Estimates, from a fitted model

ML-estimated highest phonon frequency [meV]:
LuC: 86.8
Se6Tb: 33.1
Al2 Ba2 O9 Si2 (Pbcn): 134
B(SbO3)3: 154
As1 Na1 O6 Pb2: 100
Al2 Hg1 Te4: 41.7
Ba2 Br6 Ca1: 20.9
I4 Rb2 Zn1: 21.0
Ba1 La1 O6 Pb2: 76.6
Ti(WO4)2: 129
Ca2 O11 Si4 Zn1: 138
Cs2 Mg2 N4 Pt1 Zn1: 94.6
Mg1 Ni2 O6 W1: 101
Au1 Cu3 Mn4 O12: 81.6
TiC0.882N0.098: 85.4
Mg1 Mn2 O6 Se1: 108
H2 S3 Si2: 267
Mn2 O6 Te1: 96.9
NaFeH2CO5: 337
C4 K2 O8 Sn1: 202
Al0.12Ga0.38In0.5As: 43.9
As2 Cr1 Cu1 S6: 55.7
Li2TiWC3O12: 197
Se1 Ta1: 28.5
CaSe0.06S0.94O4: 147
LiSeGeN: 93.8
F0.6Br0.4: 68.9
Cs0.2Rb0.8Br: 12.0
Ge1 H4 O10 S2: 343
Cd2 Re2 S7: 51.8
LiBr0.88Cl0.12: 25.4
Ag1 S6 Ta2 Tb1 (P2/c): 49.7